Surrogate-model predictions

## wurtzite GaN [P63mc], Re on Ga's site next to Ti on Ga's site
ML-predicted HSE06 results
Eb (positive = bound) for (Re_Ga–Ti_Ga)⁻¹ from Re_Ga⁻¹ + Ti_Ga⁰: 0.58 eV

## α-aluminum(III) oxide, F_O–Cuᵢ
ML-HSE06 results
Eb (positive = bound) for EF = Ev + Eg/2: -0.23 eV

## gallium monoarsenide, O_As–Liᵢ
ML-predicted HSE06 results
Eb (positive = bound) for n-type limit, EF = Ec: 0.89 eV

## monoclinic hafnium zirconate [Pc, No. 7], N_O–Mnᵢ, chemically ordered alloy
estimated HSE06 results
Eb (positive = bound) for (N_O–Mnᵢ)⁺¹ from N_O⁻¹ + Mnᵢ⁺²: 1.15 eV

## monoclinic indium gallium zinc oxide [P2/m, No. 10], Ba_Ga–Mg_Ga, chemically ordered alloy
ML-predicted HSE06 results
Eb (positive = bound) for (Ba_Ga–Mg_Ga)⁺¹ from Ba_Ga⁺¹ + Mg_Ga⁰: 0.56 eV

## zinc telluride, Nb_Zn–Hᵢ
ML-HSE06 results
Eb (positive = bound) for (Nb_Zn–Hᵢ)⁻¹ from Nb_Zn⁰ + Hᵢ⁻¹: 0.32 eV

## zinc-blende InP [F-43m], La on In's site next to Re on In's site
ML-predicted HSE06 results
Eb (positive = bound) for (La_In–Re_In)⁺² from La_In⁰ + Re_In⁺²: 0.15 eV

## monoclinic gallium sesquioxide, Al_Ga–Beᵢ
ML-predicted HSE06 results
Eb (positive = bound) for (Al_Ga–Beᵢ)⁰ from Al_Ga⁰ + Beᵢ⁰: 0.02 eV

## ferroelectric orthorhombic hafnium(IV) oxide, V_Hf–Nᵢ
estimated HSE06 results
Eb (positive = bound) for neutral pair from neutral constituents: 5.08 eV

## hafnon (hafnium(IV) silicate), Sr_Si–Ti_Hf
estimated HSE06 results
Eb (positive = bound) for n-type limit, EF = Ec: -1.03 eV

## cubic carbon [Fd3̄m, No. 227], In_C–Mnᵢ
estimated HSE06 results
Eb (positive = bound) for (In_C–Mnᵢ)⁺¹ from In_C⁻¹ + Mnᵢ⁺²: 3.41 eV

## tetragonal germanium(IV) oxide, O_Ge–V_Ge
surrogate HSE06 results
Eb (positive = bound) for p-type limit, EF = Ev: 1.59 eV

## diamond-cubic Ge [Fd-3m], B on Ge's site next to interstitial Mn
ML-estimated HSE06 results
Eb (positive = bound) for EF = Ev + Eg/2: 0.58 eV

## α-quartz SiO2 [P3221], Sc on Si's site next to interstitial F
surrogate HSE06 results
Eb (positive = bound) for (Sc_Si–Fᵢ)⁻² from Sc_Si⁻¹ + Fᵢ⁻¹: -0.43 eV

## sinoite (disilicon dinitride oxide), Li_Si–N_O
ML-estimated HSE06 results
Eb (positive = bound) for (Li_Si–N_O)⁰ from Li_Si⁰ + N_O⁰: 2.17 eV

## hexagonal lanthanum sesquioxide, In_La–Sr_La
ML-predicted HSE06 results
Eb (positive = bound) for (In_La–Sr_La)⁰ from In_La⁰ + Sr_La⁰: 0.35 eV